Approximate values from a learned model (not simulated directly).

formula & space group & theory & maximum sphere-projected spin moment [μ_B] \\
\hline
monoclinic Y3CuSn3 intermetallic & C2/m, No. 12 & ML-r2SCAN & 0.2 \\
Na8Mn2Co3Ni3O16 & P1 & ML-r2SCAN+U & 2.6 \\
tetragonal Ti2Fe3In intermetallic & P4/mmm, No. 123 & ML-r2SCAN & 2.5 \\
monoclinic BaLaCuTeSe2 & P2_1/m, No. 11 & ML-r2SCAN+rVV10 & 0.5 \\
Cr2MgC & P63/mmc & ML-r2SCAN & 1.6 \\
tetragonal TaCoPd6 intermetallic & P4/mmm, No. 123 & ML-r2SCAN & 2.4 \\
monoclinic CaLaFeO5 (calcium lanthanum iron oxide) & P2_1/c, No. 14 & ML-r2SCAN+U & 2.7 \\
tetragonal Sc7Ti4Fe7Mo4Se12 & I4mm, No. 107 & ML-r2SCAN & 2.2 \\
V15Cr5Te4 & F-43m & ML-r2SCAN & 1.8 \\
orthorhombic V12MgCo3 intermetallic & Pmmm, No. 47 & ML-r2SCAN & 0.9 \\
CoCr2Se3Te & Cm & ML-r2SCAN & 3.0 \\
monoclinic Co3Ni2Pt4 intermetallic & C2/m, No. 12 & ML-r2SCAN & 2.2 \\
Mo6GaAu & Pm-3 & ML-r2SCAN & 0.3 \\
orthorhombic Al3Ni6Te10Ir6 & Pmm2, No. 25 & ML-r2SCAN+rVV10 & 0.5 \\
LuFe2CrO6 & R3 & ML-r2SCAN+U & 4.0 \\
tetragonal CrRh9Bi2 intermetallic & P4/mmm, No. 123 & ML-r2SCAN & 2.7 \\
Na2MnGa2O6 & P3221 & ML-r2SCAN+U & 2.6 \\
tetragonal Pd9Cu2Au intermetallic & P4/mmm, No. 123 & ML-r2SCAN & 0.3 \\
triclinic Mn13Si2 (manganese silicide) & P-1, No. 2 & ML-r2SCAN & 3.6 \\
Bi6US8 & P-31m & ML-r2SCAN & 2.1 \\
orthorhombic Sr5Te4MoO15 & Cmmm, No. 65 & ML-r2SCAN+U & 1.1 \\
Mn3Cu & Pmmn & ML-r2SCAN & 3.7 \\
cubic SrCaMnMoO6 & F-43m, No. 216 & ML-r2SCAN+U & 4.1 \\
Mg2Al2Te2Ir3Os3 & I-4m2 & ML-r2SCAN & 0.4 \\
hexagonal Ti6O2Ir & P-62m, No. 189 & ML-r2SCAN & 0.2 \\
Ni24Ir5 & I-43m & ML-r2SCAN & 0.9 \\
trigonal Sc2CoSb2RuAu & P-3m1, No. 164 & ML-r2SCAN & 1.2 \\
KVO3 & Pnma & ML-r2SCAN+U & 0.8 \\
Ra2FeScO5 & Cmc21 & ML-r2SCAN+U & 3.7 \\
cubic HfTi2Mn intermetallic & F-43m, No. 216 & ML-r2SCAN & 3.1 \\
tetragonal Mg2V2Ge2C & I4/mmm, No. 139 & ML-r2SCAN & 0.9 \\
AlV3GaMo3 & C2/m & ML-r2SCAN & 0.6 \\